Surrogate-model predictions for real and hypothetical materials (not calculations)

ML-r2SCAN+rVV10 predicts that tetragonal Al<sub>2</sub>MgY<sub>4</sub>Te<sub>3</sub> [P4/mmm] has a B<sub>0</sub> of 61 GPa.
ML-r2SCAN predicts that monoclinic In<sub>2</sub>CuNi<sub>2</sub>Sb<sub>3</sub>Pd<sub>3</sub>Pt [P2<sub>1</sub>/m] has a B<sub>0</sub> of 127 GPa.
ML-r2SCAN predicts that Tl3BiNp2O9 [C2/c] has a B<sub>0</sub> of 66 GPa.
ML-r2SCAN gives BaEuF4 [P21/m] a B<sub>0</sub> of 60 GPa.
ML-r2SCAN predicts that monoclinic HfNiLi<sub>2</sub>O<sub>4</sub> [P2/c] has a B<sub>0</sub> of 124 GPa.
ML-r2SCAN+U predicts that barium nickel chromium oxide (BaNiCr2O8) [R-3] has a B<sub>0</sub> of 56 GPa.
ML-r2SCAN+rVV10 predicts that Tl3ScSb2Se6 [C2/m] has a B<sub>0</sub> of 46 GPa.
ML-r2SCAN predicts that orthorhombic CuLiGe [Pnma] has a B<sub>0</sub> of 69 GPa.
ML-r2SCAN+U+rVV10 gives GaWO4F [P4/nmm] a B<sub>0</sub> of 129 GPa.
ML-r2SCAN+U+rVV10 predicts that monoclinic C<sub>2</sub>H<sub>7</sub>FeO<sub>8</sub>Si [P2<sub>1</sub>/c] has a B<sub>0</sub> of 33 GPa.
ML-r2SCAN predicts that rhombohedral Er<sub>4</sub>S<sub>3</sub> [R-3m] has a B<sub>0</sub> of 88 GPa.
ML-r2SCAN predicts that tetragonal Ru<sub>4</sub>Nb<sub>3</sub>Mg [I4/mmm] has a B<sub>0</sub> of 222 GPa.